Approximate values from a learned model for possibly hypothetical materials

ML-HSE06 + spin-orbit coupling run on In0.6875Al0.3125As0.6875P0.3125/Al0.375Ga0.625Sb heterojunction, strained to InP (001) (remark: this method failed a lab check) finished: conduction band offset (Al0.375Ga0.625Sb relative to In0.6875Al0.3125As0.6875P0.3125) = 0.52 eV
ML-DFT (r2SCAN) run on BaNb2O6 (space group P-31m) finished: average lattice thermal conductivity κ_L at 300 K without isotope scattering (Boltzmann transport equation, r2SCAN) = 2.69 W/m·K
ML-DFT (r2SCAN) run on (010)-oriented PtNi4Y surface (space group Cmmm, no. 65) finished: surface energy γ = 2.04 J/m2
ML-DFT (r2SCAN) run on Fe2VSi6 (space group P-3m1) finished: free-carrier plasma frequency = 2.87 eV
ML-DFT (r2SCAN) run on HgCaF4 (space group R3, no. 146) (remark: without LO-TO splitting) finished: top zone-centre optical mode = 410 cm-1
ML-DFT (r2SCAN) run on Cd3Na2Rb4P6O21 (space group P1, no. 1) finished: hole effective mass = 13.1 m0
ML-HSE06 + spin-orbit coupling run on In0.5Ga0.5As0.9375Sb0.0625/Al0.75Ga0.25As heterojunction, strained to InP (001) (remark: this method failed a lab check) finished: valence band offset (In0.5Ga0.5As0.9375Sb0.0625 relative to Al0.75Ga0.25As) = 0.34 eV
ML-r2SCAN with hybrid band edges run on Si0.6Sc0.4O1.8/monolayer WS2 interface (remark: a learned potential made the glass; this method failed a lab check) finished: electron tunneling barrier = 2.28 eV
ML-DFT (r2SCAN) run on amorphous Si57Sc43 oxynitride with 6% N (remark: a learned potential made the glass) finished: estimated band gap including tail states = 3.76 eV
ML-r2SCAN+U run on WNb9O25 (space group C2, no. 5) finished: bulk modulus B = 167 GPa
ML-r2SCAN+rVV10 run on AgThNaAs2 (space group P3m1, no. 156), temperature: 300 finished: average lattice thermal conductivity κ_L at 300 K without isotope scattering (Boltzmann transport equation, r2SCAN) = 1.99 W/m·K
an ML model of the study of adsorption in HSE06+D4 (starting from r2SCAN's structures) run on (10-1)-oriented Ta3CoSi4 surface (space group P21/m, no. 11) finished: energy of adsorption of hydrogen from D4-corrected HSE06 = -0.49 eV
ML-HSE06 on a learned potential's paths run on MgB2C6 (space group P21/c, no. 14), B_i diffusion, path: the easiest finished: migration barrier E_m = 1.08 eV
ML-DFT (r2SCAN) run on Pr3Zn2AgPt7 (space group Pbcm), (101) surface finished: S adsorption energy (r2SCAN) = -2.17 eV
ML-DFT (r2SCAN) run on glassy Mo49Ta20Si31 (remark: a learned potential made the glass) finished: formation energy = -0.13 eV per atom
ML-r2SCAN+U run on TiCuLaBaO6 (space group C2/m, no. 12) finished: bulk modulus B = 156 GPa
ML-r2SCAN+U run on BaNi2(PO4)2 (space group R-3), at 300 K finished: isotopically pure κ_ph = 4.8 W/m·K
ML-r2SCAN+D4 run on ZrO (space group P4/nmm) finished: E_f = -2.80 eV per atom
ML-HSE06 + spin-orbit coupling run on In0.6875Al0.0625Ga0.25P/Zn0.6875Mg0.3125Se on GaAs(001) (remark: this method failed a lab check) finished: valence band offset (In0.6875Al0.0625Ga0.25P relative to Zn0.6875Mg0.3125Se) = 0.68 eV
ML-r2SCAN and r2SCAN+rVV10 run on GaInH4Br5Cl5 (space group P1, no. 1) finished: low-frequency dielectric constant = 5.03
ML-DFT (r2SCAN) run on SnCuPt2 (space group P4/mmm, no. 123), neutral Pt vacancy, Pt-rich finished: E_form = 0.70 eV
ML-r2SCAN with hybrid band edges run on Y0.6Er0.4O1.5/GaN interface (remark: a learned potential made the glass; this method failed a lab check; 4f levels left out) finished: electron tunneling barrier = 1.32 eV
ML-r2SCAN+U run on (110)-oriented RhNiSr2O5 surface (space group Cc, no. 9), from the bulk band edges finished: ionization potential (IP) = 3.88 eV
ML-r2SCAN+rVV10 run on AlIn2SbTe6 (space group I4/m, no. 87) finished: estimated band gap = 0.60 eV